Surrogate-model predictions

crystal & functional & remark & work of separation [J/m²] \\
\hline
Ga₂Se₃(010) covered by TaGe₂(101̄0) & ML-estimated r2SCAN+rVV10 & this method failed a lab check: work of separation & 1.49 \\
Pd₅B₂(201) covered by ZrH₂(101) & ML-estimated r2SCAN+rVV10 & - & 2.71 \\
SiC₂N₄(100) covered by V₃Ge(100) & ML-estimated r2SCAN+rVV10 & this method failed a lab check: work of separation & 2.39 \\
BaSnO₃(110) covered by Ni₂In₃(011̄1) & ML-estimated r2SCAN+rVV10 & this method failed a lab check: work of separation & 1.24 \\
Ge₂As₂Te₅(0001) covered by BaBiO₃(001) & ML-estimated r2SCAN+rVV10 & - & 0.32 \\
PdGe(111) covered by TiN(100) & ML-estimated r2SCAN+rVV10 & - & 1.5 \\
Fm-3m ScSb(100) on R-3c Zr3O(0001) & ML-estimated r2SCAN+rVV10 & - & 2.69 \\
NaH(100) covered by Sr₄P₂O(001) & ML-estimated r2SCAN+rVV10 & - & 0.38 \\
I4/mcm Cr5B3(112) on Pm-3m MgPd(100) & ML-estimated r2SCAN+rVV10 & - & 3.65 \\
Cu₂SiS₃(010) covered by LuIr₂(110) & ML-estimated r2SCAN+rVV10 & this method failed a lab check: work of separation & 2.53 \\
Fm-3m Co2MnGe(111) on P63mc PbI2(0001) & ML-estimated r2SCAN+rVV10 & this method failed a lab check: work of separation & 0.65 \\
Mg(0001) covered by Y₂C₃(100) & ML-estimated r2SCAN+rVV10 & - & 1.31 \\
Fm-3m KF(100) on P-1 CaGe2O5(010) & ML-estimated r2SCAN+rVV10 & - & 0.5 \\
Mg₃Sb₂(101̄1) covered by ScPt(110) & ML-estimated r2SCAN+rVV10 & this method failed a lab check: work of separation & 1.4 \\
Pm-3m ScRh3(111) on P63/mmc Mg(0001) & ML-estimated r2SCAN+rVV10 & - & 2.76 \\
Bi(011̄2) covered by Ta₂Ni(110) & ML-estimated r2SCAN+rVV10 & - & 2.85 \\